Approximate values from a learned model for known or invented materials.

With ML-r2SCAN meta-GGA, we obtain for a stack with a mixed oxide of barium (50%) and neodymium (50%) between amorphous SiO2 and amorphous HfO2 (remark: a learned potential made the glass; this method failed a lab check; the HfO2 is largely crystalline) a Vth shift of -1.039 V.

With ML-r2SCAN meta-GGA, we obtain for amorphous SiO2/HfO2 with an oxide layer of 75% Sn and 25% La (remark: a learned potential made the glass; this method failed a lab check; the HfO2 is largely crystalline) a Vth shift of -0.196 V.